README: all listed values are machine-learned estimates of what the stated method would give and should not be cited as calculations or measurements. Some random noise has been added.

Using estimated HSE06, we find that the complex binding energy (sum of the two neutral formation energies minus that of the neutral pair) for Sn at a site normally held by Si as a nearest neighbour of Te substituting for C in SiC (P63mc) is about 0.4 eV.
Note that the estimated HSE06 pair binding strength (energy by which the neutral pair lies below its separate neutral constituents) for a pair of adjacent defects in germanium comprising In on a host lattice site and an extra Ti atom between lattice sites is 1.10 eV.
The estimated HSE06 value of the neutral-state binding energy for Ru on the Si sublattice and substitutional Mo on the Si site in adjacent positions in the Si lattice is 1.50 eV.
In this work, the defect binding energy (pair and separate parts all uncharged, positive means bound) for the nearest-neighbour configuration of a single Sb atom replacing Ca and the B interstitial in fluorite CaF2 at the estimated HSE06 level is 2.1 eV.
Note on H at a site normally held by O immediately neighbouring an extra Ag atom between lattice sites in tetragonal SrTiO3: pair binding energy (neutral charge states, negative if unbound) with estimated HSE06 is 2.72 eV.
In this work, the segregation energy per dopant atom for Zn on the Si sublattice at the SiGe(001) face beneath a layer of Cr3Si (remark: an idealized interface) at the estimated r2SCAN level is -1.17 eV.
For a pair of adjacent defects in zinc-blende BAs comprising Ti at a site normally held by B and substitutional C on the As site, the estimated HSE06 binding energy (separated minus paired, all defects neutral) is about 2.93 eV.
The bulk-to-interface transfer energy (dopant energy at the best interface site minus that in the semiconductor) obtained with estimated r2SCAN for Yb3Ge5 on Si(111) with Se substituting for Si at the interface (remark: an idealized interface) is -2.0 eV.
Turning to Ir2Si (Co2Si type) on SiGe(001) with substitutional B on the Si site at the interface (remark: an idealized interface), the estimated r2SCAN segregation energy (energy change on moving the dopant from inside the semiconductor to its most stable interface site) amounts to -0.1 eV.
Evaluating the interface segregation energy (referenced to the dopant inside the semiconductor, negative if the best interface site attracts it) for an extra B atom between lattice sites placed at the HfMo2-on-Si(001) interface (remark: an idealized interface) with estimated r2SCAN gives about -3.4 eV.
Entry for the B4V complex in germanium with an extra C atom between lattice sites attached (remark: all defects neutral): estimated HSE06 incremental interstitial binding energy = about 3.64 eV.
